Approximate values from a learned model for possibly hypothetical materials.

NaLi$_{2}$Er$_{6}$Cu$_{9}$Se$_{15}$ [Fmmm] by ML-r2SCAN meta-GGA → m$_{h}$ 0.82 m0
amorphous Y$_{0.42}$Te$_{0.09}$S$_{0.49}$ by ML-r2SCAN meta-GGA (remark: a learned potential made the glass) → dielectric constant κ (static) 19.0
Cs$_{4}$BiNb$_{3}$O$_{12}$ [R3] by ML-r2SCAN meta-GGA → conduction-band effective mass 1.34 m0
SnO monolayer contacted by Al(110) by ML-r2SCAN+rVV10 with HSE06 band edges (remark: this method failed a lab check) → n-type Schottky barrier height 1.63 eV
Au$_{2}$ZnSn (101) [Pmmn] by ML-r2SCAN meta-GGA → energy of hydrogen adsorption with the regularized-restored SCAN (r²SCAN) functional 0.13 eV
film of C49 ZrSi$_{2}$(001) on cubic LaSe(100) by ML-r2SCAN+rVV10 (remark: this method failed a lab check) → separation work 1.51 J/m2
Cu$_{2}$FeIrO$_{4}$ [P$\bar{3}$m1] by ML-r2SCAN+U and HSE06 → ε(0) 11.6
Cu2Ag2W2S11 [P1] by ML-r2SCAN and r2SCAN+rVV10 → ε(0) 7.6
ordered Sr$_{0.5}$Ca$_{1.5}$Ge [Pmc2$_{1}$], substitutional La on the Ca site, optimal growth conditions for forming the defect by ML-r2SCAN with HSE06 band edges (remark: further charges may be stable) → energy of defect formation with the Fermi level at the gap centre 0.00 eV
amorphous Ge$_{0.66}$Si$_{0.23}$Nb$_{0.11}$O$_{2.055}$ by ML-r2SCAN+rVV10 (remark: a learned potential made the glass) → ρ 3.35 g/cm^3
amorphous Si66Al21P13 oxide by ML-r2SCAN meta-GGA (remark: a learned potential made the glass) → dielectric constant κ (static) 4.21
Sr$_{2}$Be$_{2}$O$_{2}$TeSe [P$\bar{1}$] by ML-r2SCAN meta-GGA (remark: without LO-TO splitting) → top zone-centre optical mode 958 cm^-1
film of cubic Ir(100) on ilmenite-type CaSnO$_{3}$(01$\bar{1}$2) by ML-r2SCAN+rVV10 (remark: this method failed a lab check) → separation work 1.91 J/m2
HfSn$_{11}$O$_{24}$ (011) [Pmmm], from the bulk band edges by ML-HSE06 hybrid DFT → VBM depth below vacuum 8.80 eV
GaSbCl$_{6}$ [P2$_{1}$/c], Sb vacancy diffusion, ion charge: 1, path: the easiest by ML-r2SCAN+rVV10 on a learned potential's paths → migration barrier 1.11 eV
Ca$_{3}$Si$_{4}$Sn$_{2}$Ge$_{2}$Au [P4/nmm] by ML-r2SCAN meta-GGA → modulus of elasticity in shear 27.5 GPa
Fe$_{2}$N$_{3}$ (110) [I4/mmm] by an ML model of the study of adsorption in HSE06+D4 (starting from r2SCAN's structures) → E$_{ads}$(H) from HSE06+D4 -0.43 eV
Ba$_{2}$YNa$_{5}$S$_{6}$ (010) [C2/m], from the bulk band edges by ML-r2SCAN meta-GGA → VBM depth below vacuum 4.51 eV
BaAu$_{2}$SnS$_{4}$ [Pban] by ML-r2SCAN+rVV10 → compression modulus 32.2 GPa
CaTiGa$_{6}$ [P4/mmm] by ML-r2SCAN meta-GGA → ω$_{p}$ 5.07 eV
InGaP (In fraction 0.5)/CdMgSe (Cd fraction 0.4375) heterojunction, strained to GaAs$_{0.75}$P$_{0.25}$ (001) by ML-HSE06 + SOC (remark: this method failed a lab check) → VBO (first layer − the second layer) 0.65 eV
RaZn$_{3}$Ag (112) [I4/mmm] by ML-RPBE → DFT (RPBE) adsorption energy for S* -1.55 eV
Re$_{3}$Ni gate on a-SiO$_{2}$ by ML-r2SCAN meta-GGA (remark: a learned potential made the glass) → work of separation with slabs frozen at the interface geometry 1.04 J/m2
Al$_{3}$P$_{2}$S (001) [Immm] by ML-r2SCAN meta-GGA → work function φ 4.15 eV